Neural-network predictions (not simulated directly).

## LaPt2Si2 (I4/mmm)
ML-DFT-r2SCAN results
average interband ε₂ between 800 and 2500 nm: 28.2

## As3In2PtSr2 (P-6m2)
ML-r2SCAN+rVV10 results
average interband ε₂ between 800 and 2500 nm: 8.7

## Pd2Rh2Y5 (Cmce)
ML-DFT-r2SCAN results
average interband ε₂ between 800 and 2500 nm: 40.1

## CaInMgPt (Amm2)
ML-DFT-r2SCAN results
average interband ε₂ between 800 and 2500 nm: 39.8

## NiPRuSnU (Amm2)
ML-DFT-r2SCAN results
average interband ε₂ between 800 and 2500 nm: 37.0

## Al7Au3Ca (R-3c)
ML-DFT-r2SCAN results
average interband ε₂ between 800 and 2500 nm: 31.1

## Al3AuMg3Si2 (P-62m)
ML-DFT-r2SCAN results
average interband ε₂ between 800 and 2500 nm: 16.1

## CaMg4Pd15 (P4/mmm)
ML-DFT-r2SCAN results
average interband ε₂ between 800 and 2500 nm: 31.9